Estimated by a model fitted to DFT

Calculations on the germanium–palladium complex (Ge_Si–Pd_Si) in diamond cubic silicon with estimated HSE06 yield a binding energy of the complex (Fermi level at the valence band maximum, energy released on pairing) of 0.04 eV.
Calculations on Nb on Mo's site next to interstitial N in 2H-MoS2 (P63/mmc) with estimated HSE06 yield a binding energy of the complex (Nb_Mo^{-} + N_i^{0} ⇌ (Nb_Mo–N_i)^{-}, energy released on pairing) of 0.19 eV.
Calculations on Fe on Si's site next to a vacancy of N in beta-Si3N4 (P63/m) with ML-estimated HSE06 yield a binding energy of the complex (Fermi level in the middle of the gap, energy released on pairing) of 2.55 eV.
With ML-estimated HSE06, we obtain for the arsenic–zinc complex (As_C–Zn_C) in 4H-silicon carbide a binding energy of the complex (As_C^{+} + Zn_C^{-} ⇌ (As_C–Zn_C)^{0}, energy released on pairing) of 0.51 eV.